Surrogate-model predictions

LaBi (100) on LiI (100) by ML-r2SCAN+rVV10 (remark: this method failed a lab check: work of separation) => work of separation 0.31 J/m^2
ThN (100) on YB4 (001) by ML-r2SCAN+rVV10 => work of separation 4.62 J/m^2
Pb (100) on Ta3Al2C (100) by ML-r2SCAN+rVV10 => work of separation 2.2 J/m^2
ZrSi2 (010) on Cu2ZnGeS4 (001) by ML-r2SCAN+rVV10 (remark: this method failed a lab check: work of separation) => work of separation 2.04 J/m^2
P-31m Ta2N(0001) on R-3 NiTiO3(0001) by ML-r2SCAN+rVV10 (remark: this method failed a lab check: work of separation) => work of separation 3.66 J/m^2
Nb3Au (110) on KCl (110) by ML-r2SCAN+rVV10 (remark: this method failed a lab check: work of separation) => work of separation 0.69 J/m^2
ZrOS (100) on AgCuS (010) by ML-r2SCAN+rVV10 => work of separation 1.4 J/m^2
Pb (111) bonded to Ti-ended Ti2SnC (0001) by ML-r2SCAN+rVV10 (remark: this method has passed no lab check, and failed one on pairs that react) => work of separation 2.62 J/m^2
Ni3P (100) on Ti2C (100) by ML-r2SCAN+rVV10 => work of separation 4 J/m^2
CuZn(110) on BaO-ended BaZrO3(001) (cubic perovskite structure) by ML-r2SCAN+rVV10 (remark: this method failed a lab check: a work of adhesion's change between two substrates) => work of separation 0.81 J/m^2
Pm-3m LaPd3(110) on F-43m ZnS(100) by ML-r2SCAN+rVV10 (remark: this method failed a lab check: work of separation) => work of separation 1.96 J/m^2
Ca4As2O (101) on SrF2 (110) by ML-r2SCAN+rVV10 => work of separation 0.73 J/m^2
Pm-3n Mo3Si(111) on C2/m NbAs2(20-1) by ML-r2SCAN+rVV10 => work of separation 3.3 J/m^2
Hf5Te4 (100) on NaHoS2 (0001) by ML-r2SCAN+rVV10 (remark: this method failed a lab check: work of separation) => work of separation 0.29 J/m^2
I4/mmm Ca4Sb2O(001) on Fm-3m RbI(100) by ML-r2SCAN+rVV10 => work of separation 0.23 J/m^2
Ti3InN (100) on InN (10-10) by ML-r2SCAN+rVV10 (remark: this method failed a lab check: work of separation) => work of separation 2.75 J/m^2